Machine-learning estimates for materials that may not exist (not first-principles results).

When CaSb2F12 in C2, No. 5 is calculated with ML-r2SCAN+rVV10, the effective mass (holes) is 26.6 m_e. When CsRbSb2Se4 in C2, No. 5 is calculated with ML-r2SCAN+rVV10, the effective mass (holes) is 1.83 m_e. We ran ML-r²SCAN on Si3NdO7 in C222_1, No. 20 and found that its effective mass (holes) is 4.7 m_e. We ran ML-r2SCAN+rVV10 on TiP3N6 in P2_12_12, No. 18 and found that its effective mass (holes) is 7.6 m_e. When LiAg3TiSe4 (lithium silver titanium selenide) in P-43m, No. 215 is calculated with ML-r2SCAN+rVV10, the effective mass (holes) is 0.76 m_e. We ran ML-r2SCAN+rVV10 on I2ThBr8 in C2/m, No. 12 and found that its effective mass (holes) is 2.33 m_e. We ran ML-r²SCAN on PrGeBO5 in P3_1, No. 144 and found that its effective mass (holes) is 3.19 m_e. When CaMnO2Br in Cmc2_1, No. 36 is calculated with ML-r2SCAN+U, the effective mass (holes) is 5.1 m_e. When Rb2ZrSi4O11 in C2/c, No. 15 is calculated with ML-r²SCAN, the effective mass (holes) is 6.3 m_e. When Rb4TlSbSBr12 in P2_1/c, No. 14 is calculated with ML-r2SCAN+rVV10, the effective mass (holes) is 2.64 m_e. We ran ML-r²SCAN on La35YMo6O72 (lanthanum yttrium molybdenum oxide) in P1, No. 1 and found that its effective mass (holes) is 11.6 m_e. We ran ML-r2SCAN+rVV10 on C6H5N3O4 in P-1, No. 2 and found that its effective mass (holes) is 7.0 m_e. We ran ML-r2SCAN+rVV10 on C12H17NO7 in P1 and found that its effective mass (holes) is 10.1 m_e. When stephanite (Ag5SbS4) is calculated with ML-r²SCAN, the effective mass (holes) is 1.26 m_e. We ran ML-r²SCAN on FrRb2PtO4 (francium rubidium platinum oxide) in Immm, No. 71 and found that its effective mass (holes) is 13.0 m_e. We ran ML-r2SCAN+rVV10 on RbCeSeS in R3m and found that its effective mass (holes) is 44 m_e.